Estimated by a model fitted to DFT

## ferroelectric orthorhombic hafnium oxide, phosphorus–titanium complex (P_Hf–Ti_Hf)
ML-HSE06 results
binding energy Eb (positive means attraction) for (P_Hf–Ti_Hf)[0] from P_Hf[+] + Ti_Hf[−]: 0.44 eV

## alpha-quartz silica, carbon–carbon complex (C_Si–C_i)
ML-estimated HSE06 results
binding energy Eb (positive means attraction) for (C_Si–C_i)[2−] from C_Si[0] + C_i[2−]: 1.95 eV

## zinc blende silicon carbide, boron–selenium complex (B_Si–Se_C)
surrogate HSE06 results
binding energy Eb (positive means attraction) for (B_Si–Se_C)[+] from B_Si[−] + Se_C[2+]: 2.11 eV

## alpha-alumina (R-3c), arsenic–gallium complex (As_O–Ga_Al)
surrogate HSE06 results
binding energy Eb (positive means attraction) for (As_O–Ga_Al)[5+] from As_O[5+] + Ga_Al[0]: 0.56 eV